In₀.₅₆₂₅Al₀.₁₈₇₅Ga₀.₂₅As/Al₀.₀₆₂₅Ga₀.₉₃₇₅As₀.₈₇₅Sb₀.₁₂₅ heterojunction grown on In₀.₅Al₀.₅As(001)
functional: ML-HSE06+SOC
remark: this method failed a lab check
valence-band edge of the first layer above that of the second layer: -0.3 eV

amorphous 53CaO-40SiO₂-7TiO₂ (mol%)
functional: an ML model of a learned potential
mass density (ρ): 3.1 g/cc

triclinic Ag1 Ga1 Hg3 S5 (space group P1)
functional: ML-r2SCAN+rVV10
shear modulus: 15 GPa

orthorhombic Cd3 S2 Te1 (0 1 0) (space group Fdd2), from the bulk band edges
functional: ML-HSE06
valence band maximum below the vacuum level: 6.2 eV

KHgF₃ (100) (Pm-3m) on a SiO₂ (01-11) (P3₂21) substrate
functional: ML-r2SCAN+rVV10 with HSE06 band edges
valence-band edge of the film above that of the substrate: 1.8 eV

La2EuY3Sb2O2 (space group I4/mcm)
functional: ML-r2SCAN
plasma frequency: 1.8 eV

AlGaAs₂ (110)–Zr₂Rh interface
functional: ML-r2SCAN
energy per unit interface area: 0.0 J m⁻²

amorphous SiO2/HfO2 with an oxide layer of 50% Sr and 50% Th
functional: ML-r2SCAN
remark: a learned potential made the glass; this method failed a lab check; the HfO2 is largely crystalline
change in threshold voltage: -0.80 V

tetragonal Al17 Os21 Pd1 Te2 (1 0 5) (space group I4mm)
functional: an ML model of the study of adsorption in HSE06 (starting from r2SCAN+rVV10's structures)
DFT-HSE06 adsorption energy of atomic hydrogen: -1.0 eV

monoclinic Al8 As3 Ge2 In3 Se13 (space group C2/m), interstitial selenium (Seᵢ) diffusion, path: the easiest
functional: ML-r2SCAN+rVV10 on a learned potential's paths
migration barrier: 0.9 eV

CaAg on Si(001), with segregated La
functional: ML-r2SCAN with HSE06 band edges
remark: this method failed a lab check
φBn: 0.2 eV

monoclinic Ba18 Bi1 O48 V11 (space group Cm)
functional: ML-r2SCAN
average electron effective mass: 10 m_0

a-Si–La–Mg–O–N (22.7 at.% Si, 11.7 at.% La, 6.1 at.% Mg, 40.5 at.% O and 19 at.% N)
functional: an ML model of a learned potential
mass density (ρ): 4.1 g/cc

PrBi2Cu2O4Se2 (space group P4/mmm)
functional: ML-r2SCAN+rVV10
formation energy per atom: -1.5 eV per atom

AlGaN₂ (10-10)–ScSn₂ interface
functional: ML-r2SCAN
energy per unit interface area: 0.1 J m⁻²

LiCoZn (space group F-43m)
functional: ML-r2SCAN+rVV10
formation energy per atom: 0.1 eV per atom